{"formula": "Sn2RuCoNb2", "sg": "#139", "xc": "ML-PBEsol", "estimated electronic band gap [eV]": 0.00}
{"formula": "Mg6ZnGa4SbPt8", "sg": "#12", "case": "(20-1) surface", "xc": "ML-r²SCAN+rVV10", "E_surf [J/m^2]": 1.18}
{"formula": "ZnSr6N", "sg": "#12", "xc": "ML-r²SCAN+rVV10", "rigidity modulus [GPa]": 10.0}
{"formula": "La7PtGeO8", "sg": "#216", "xc": "ML-r2SCAN", "bulk modulus B [GPa]": 103}
{"formula": "Al4InPd5", "sg": "#123", "xc": "ML-r2SCAN", "plasma frequency ωp [eV]": 7.30}
{"formula": "CoZn13 on AlN(0001)", "xc": "ML-r²SCAN with HSE06 band edges", "remark": "this method failed a lab check", "n-type Schottky barrier [eV]": 2.39}
{"formula": "LiCl(110) covered by CuAu(101)", "xc": "ML-r²SCAN+rVV10", "remark": "this method failed a lab check", "separation work [J/m^2]": 0.52}
{"formula": "amorphous Ge64Ag6Te30", "xc": "ML-r²SCAN+rVV10", "remark": "a learned potential made the glass", "energy of formation ΔEf [eV atom⁻¹]": 0.15}